Surrogate-model predictions

cubic TaN(100) deposited on NbB(001) by ML-estimated r2SCAN+rVV10 -> interfacial work of separation 3.8 J/m^2
Ti(0001) deposited on Ti$_3$O(0001) by ML-estimated r2SCAN+rVV10 -> interfacial work of separation 4.7 J/m^2
Au(100) deposited on ScNi$_2$(100) by ML-estimated r2SCAN+rVV10 -> interfacial work of separation 3.7 J/m^2
Ru$_2$B$_3$(10$\bar{1}$1) deposited on FePt(001) by ML-estimated r2SCAN+rVV10 -> interfacial work of separation 5.1 J/m^2
LiGa(111) deposited on cubic CdS(111)B by ML-estimated r2SCAN+rVV10 (remark: this method failed a lab check: work of separation) -> interfacial work of separation 1.2 J/m^2
CoAl(110)–Ti-terminated tetragonal perovskite-structured PbTiO$_3$(100) interface by ML-estimated r2SCAN+rVV10 (remark: this method failed a lab check: a work of adhesion's change between two substrates) -> interfacial work of separation 1.9 J/m^2
P-3m1 Co2AlSi2(01-11) on P63/mmc MnAs(10-10) by ML-estimated r2SCAN+rVV10 -> interfacial work of separation 2 J/m^2
TaO$_2$(101) deposited on Ta(110) by ML-estimated r2SCAN+rVV10 -> interfacial work of separation 3.2 J/m^2
Sr$_3$SnO(100) deposited on NaNO$_3$(10$\bar{1}$4) by ML-estimated r2SCAN+rVV10 (remark: this method failed a lab check: work of separation) -> interfacial work of separation 2 J/m^2
P42/mnm MoO2(101) on I4/mmm Pa(110) by ML-estimated r2SCAN+rVV10 -> interfacial work of separation 4.4 J/m^2
LaRu$_2$(100) deposited on FeP$_2$(101) by ML-estimated r2SCAN+rVV10 (remark: this method failed a lab check: work of separation) -> interfacial work of separation 3.8 J/m^2
Ir(100) deposited on Hf(0001) by ML-estimated r2SCAN+rVV10 -> interfacial work of separation 7 J/m^2